Surrogate-model predictions

[estimated r2SCAN+rVV10] InS (010)/TlBiTe2 (0001): work of separation = 0.42 J/m²